Estimated by a model fitted to DFT

Within ML-predicted hybrid DFT (HSE06), Sc on Si's site next to interstitial Cu in 4H-SiC in P63mc is found to have a binding energy (positive if they attract) (between neutral defects) of 3.3 eV. The nitrogen-arsenic pair (N$_{O}$–As$_{O}$) in monoclinic HfO$_2$ in P2$_1$/c was studied in surrogate hybrid DFT (HSE06), where its binding energy (positive if they attract) (As_O(+5) + N_O(+3) → As_O–N_O(+8)) equals 0.05 eV. Within ML-hybrid DFT (HSE06), the vacancy-platinum pair (V$_{Si}$–Pt$_{Ge}$) in zinc-blende SiGe (atomically ordered alloy) is found to have a binding energy (positive if they attract) (between neutral defects) of 1.81 eV. Hf on Mg's site next to Sc on Mg's site in MgO in Fm-3m was studied in ML-predicted hybrid DFT (HSE06), where its binding energy (positive if they attract) (Hf_Mg(+2) + Sc_Mg(+1) → Hf_Mg–Sc_Mg(+3)) equals -0.85 eV. Within ML-predicted hybrid DFT (HSE06), the tellurium-oxygen pair (Te$_{Ge}$–O$_{Ge}$) in diamond-cubic Ge in Fd-3m is found to have a binding energy (positive if they attract) (O_Ge(-2) + Te_Ge(+2) → O_Ge–Te_Ge(0)) of 2.25 eV. Within ML-hybrid DFT (HSE06), the chromium-zinc pair (Cr$_{i}$–Zn$_{Ga}$) in monoclinic Ga$_2$O$_3$ is found to have a binding energy (positive if they attract) (Zn_Ga(-1) + Cr_i(+3) → Zn_Ga–Cr_i(+2)) of 1.73 eV. Within estimated hybrid DFT (HSE06), As on B's site next to interstitial N in cubic BAs in F-43m is found to have a binding energy (positive if they attract) (As_B(+1) + N_i(-1) → As_B–N_i(0)) of 0.95 eV. Within estimated hybrid DFT (HSE06), the cadmium-aluminum pair (Cd$_{Hf}$–Al$_{Zr}$) in ZrHfO$_4$ in Pc (atomically ordered alloy) is found to have a binding energy (positive if they attract) (between neutral defects) of 1.07 eV. Within ML-predicted hybrid DFT (HSE06), the manganese-hydrogen pair (Mn$_{i}$–H$_{i}$) in diamond (C) is found to have a binding energy (positive if they attract) (between neutral defects) of 3.61 eV. The oxygen-calcium pair (O$_{i}$–Ca$_{Ga}$) in zinc-blende GaAs was studied in estimated hybrid DFT (HSE06), where its binding energy (positive if they attract) (Ca_Ga(-1) + O_i(0) → Ca_Ga–O_i(-1)) equals 0.28 eV. Within estimated hybrid DFT (HSE06), the iron-carbon pair (Fe$_{Al}$–C$_{Al}$) in wurtzite AlN in P6$_3$mc is found to have a binding energy (positive if they attract) (C_Al(+1) + Fe_Al(0) → C_Al–Fe_Al(+1)) of 0.25 eV. Within ML-estimated hybrid DFT (HSE06), the titanium-cadmium pair (Ti$_{W}$–Cd$_{W}$) in 2H-WSe$_2$ is found to have a binding energy (positive if they attract) (Fermi level at mid-gap) of -0.02 eV. Within estimated hybrid DFT (HSE06), the lanthanum-silver pair (La$_{In}$–Ag$_{In}$) in CuAu-I ordered GaInAs$_2$ in P-4m2 (atomically ordered alloy) is found to have a binding energy (positive if they attract) (Ag_In(0) + La_In(0) → Ag_In–La_In(0)) of 0.07 eV. The hydrogen-scandium pair (H$_{i}$–Sc$_{Si}$) in α-quartz SiO$_2$ in P3$_2$21 was studied in ML-predicted hybrid DFT (HSE06), where its binding energy (positive if they attract) (between neutral defects) equals 6.08 eV. F on N's site next to Lu on B's site in BN in F-43m was studied in ML-predicted hybrid DFT (HSE06), where its binding energy (positive if they attract) (F_N(0) + Lu_B(0) → F_N–Lu_B(0)) equals 2.36 eV. Within ML-estimated hybrid DFT (HSE06), As on In's site next to interstitial O in zinc-blende InP in F-43m is found to have a binding energy (positive if they attract) (As_In(+1) + O_i(0) → As_In–O_i(+1)) of 0.32 eV.